Machine-learning estimates (not calculations):

compound	symmetry	case	method	result
CaRh2B2	Fddd	(013) surface	ML-RPBE	N adsorption energy (RPBE) -0.7 eV
rhombohedral HfZnO3	R-3	(01-12) surface plane	an ML model of the study of adsorption in HSE06 (starting from r²SCAN+rVV10's structures)	DFT-HSE06 adsorption energy of atomic hydrogen 0.6 eV
Sc2Pd3Cu	P-3m1	(0001) surface	ML-DFT-r2SCAN	adsorption energy E_ads of F at the r2SCAN level -1.9 eV
DyPd3S4	Pm-3n	(211) surface	ML-RPBE	H adsorption energy (RPBE) 0.0 eV
SrAg3As2	C2/m	(40-1) surface	an ML model of the study of adsorption in HSE06 (starting from r²SCAN's structures)	adsorption energy E_ads of H2O calculated with the HSE06 hybrid functional -0.5 eV
orthorhombic GaAu2Mg5	Pbam	(201) surface plane	ML-RPBE	H adsorption energy (RPBE) -0.1 eV
hexagonal YTi2N	P6_3/mmc	(0001) surface plane	an ML model of the study of adsorption in HSE06+D4 (starting from r²SCAN's structures)	ΔE_N* (HSE06+D4) -3.3 eV
monoclinic Bi2Ga3In2	C2/m	(31-1) surface plane	an ML model of the study of adsorption in HSE06+D4 (starting from r²SCAN+rVV10's structures)	ΔE_H* (HSE06+D4) 0.3 eV
Y5Os4Si14	P21/c	(100) surface	an ML model of the study of adsorption in HSE06 (starting from r²SCAN's structures)	DFT-HSE06 adsorption energy of atomic chlorine -2.0 eV
tetragonal Np3Se	I-4	(001) surface plane	an ML model of the study of adsorption in HSE06 (starting from r²SCAN's structures)	DFT-HSE06 adsorption energy of atomic sulfur -3.0 eV
monoclinic Rh4Ir6Sn5Pa10	C2	(001) surface plane	an ML model of the study of adsorption in HSE06 (starting from r²SCAN's structures)	DFT-HSE06 adsorption energy of atomic sulfur -2.5 eV
Be7IrSi16	I4/mmm	(101) surface	ML-RPBE	N adsorption energy (RPBE) -0.6 eV